Estimated by a model fitted to DFT

Al3Sc(111)/rutile-structured ZnF2(100) interface
functional: ML-estimated r2SCAN+rVV10
remark: this method has passed no lab check, and failed one on pairs that react
work of separation: 1.17 J/m²

C(0001) [P63/mmc] on top of HoMg(110) [Pm-3m]
functional: ML-estimated r2SCAN+rVV10
work of separation: 1.04 J/m²

MgAs4(101) [P41212] on top of SrTiO3(100) [Pm-3m]
functional: ML-estimated r2SCAN+rVV10
work of separation: 0.88 J/m²

Zr(0001) on SnO2(100) (rutile structure)
functional: ML-estimated r2SCAN+rVV10
remark: this method failed a lab check: a work of adhesion's change between two substrates
work of separation: 5.53 J/m²

YScO3(001) [Pnma] on top of SrZrO3(001) [Pnma]
functional: ML-estimated r2SCAN+rVV10
work of separation: 3.26 J/m²

Ca(001) on Ti-ended Ti2SC(0001) (211 MAX structure)
functional: ML-estimated r2SCAN+rVV10
remark: this method has passed no lab check, and failed one on pairs that react
work of separation: 1.88 J/m²

Pd3S(110) [Cmcm] on top of Nb3Te4(10-10) [P63/m]
functional: ML-estimated r2SCAN+rVV10
work of separation: 1.99 J/m²

Cu(100) [Fm-3m] on top of Ni(111) [Fm-3m]
functional: ML-estimated r2SCAN+rVV10
work of separation: 3.79 J/m²

SrSn(001) [Cmcm] on top of TaS2(0001) [P63/mmc]
functional: ML-estimated r2SCAN+rVV10
work of separation: 1.2 J/m²

Nb3Sn(111) [Pm-3n] on top of HfO2(101) [P42/nmc]
functional: ML-estimated r2SCAN+rVV10
remark: this method failed a lab check: work of separation
work of separation: 1.79 J/m²

Ni3S2(01-12) [R32] on top of Al2TiO5(010) [Cmcm]
functional: ML-estimated r2SCAN+rVV10
remark: this method failed a lab check: work of separation
work of separation: 0.96 J/m²

AlSb(110) [F-43m] on top of AgAlTe2(101) [I-42d]
functional: ML-estimated r2SCAN+rVV10
work of separation: 0.64 J/m²

Pm-3m LiTl(100) on I41/amd Mo2N(001)
functional: ML-estimated r2SCAN+rVV10
work of separation: 1.83 J/m²

Fm-3m Co(100) on P4/nmm BiOBr(001)
functional: ML-estimated r2SCAN+rVV10
remark: this method failed a lab check: work of separation
work of separation: 0.51 J/m²

CdCl2(0001) [R-3m] on top of NaF(100) [Fm-3m]
functional: ML-estimated r2SCAN+rVV10
work of separation: 0.21 J/m²

Be(0001) [P63/mmc] on top of AlAs(110) [F-43m]
functional: ML-estimated r2SCAN+rVV10
remark: this method failed a lab check: work of separation
work of separation: 1.35 J/m²